Estimated by a model fitted to DFT

Task: estimate the surrogate HSE06 result for Li on Mo's site next to Y on Mo's site in 2H-MoS2 (P63/mmc).
Answer: E_bind for neutral defects (positive if bound) 1.25 eV

Q: What does ML-predicted HSE06 give for a nearest-neighbor O_{N}–Al_{Si} pair in β-trisilicon tetranitride?
A: The E_bind for p-type limit, EF = Ev (positive if bound) is 0.7 eV.

Q: What does estimated HSE06 give for a nearest-neighbor Zr_{Al}–Li_{Al} pair in alpha-aluminum(III) oxide (remark: shallow levels aren't counted)?
A: The (-/2-) level relative to the valence band maximum is 7.14 eV.

Q: What does surrogate HSE06 give for a nearest-neighbor Zn_{Si}–Re_{Si} pair in disilicon dinitride oxide (Cmc21)?
A: The E_bind for EF = Ev + Eg/2 (positive if bound) is 1.51 eV.

Q: What does ML-HSE06 give for a nearest-neighbor Mg_{Ti}–F_{O} pair in anatase titanium(IV) oxide (I41/amd)?
A: The E_bind for n-type limit, EF = Ec (positive if bound) is 0.39 eV.

Task: estimate the surrogate HSE06 result for Ba on Zr's site next to Nb on Zr's site in monoclinic ZrO2 (P21/c).
Answer: E_bind for Ba_{Zr}^2- + Nb_{Zr}^- ⇌ (Ba_{Zr}–Nb_{Zr})^3- (positive if bound) -0.23 eV

Task: estimate the ML-predicted r2SCAN result for Nb migration by the vacancy mechanism in TiN (Fm-3m) (rock-salt, on N's site, paired with a vacancy of N).
Answer: migration barrier 4.02 eV

Q: What does surrogate HSE06 give for a nearest-neighbor Li_{i}–P_{Si} pair in quartz (silicon(IV) oxide) (P3221)?
A: The E_bind for P_{Si}^+ + Li_{i}^+ ⇌ (P_{Si}–Li_{i})^2+ (positive if bound) is -1.33 eV.